Under ambient conditions, YbIrB3 has an ML-estimated Debye temperature of 390 K. Under ambient conditions, FI has an ML-estimated melting point of 293 K. Under ambient conditions, Na8SnO6 (space group R-3) has an ML-estimated melting point of 1417 K. Under ambient conditions, BaLa2CuSnS6 has an ML-estimated band gap energy of 1.8 electronvolts. Under ambient conditions, MgMoS4 has an ML-estimated enthalpy of formation of -0.9 eV per atom. Under ambient conditions, Bi2O2S0.02Se0.98 has an ML-estimated band gap energy of 1.0 electronvolts. Under ambient conditions, RbPbF3 has an ML-estimated band gap energy of 4.8 electronvolts. Under ambient conditions, Ag(CsTe)2 has an ML-estimated enthalpy of formation of -0.9 eV per atom.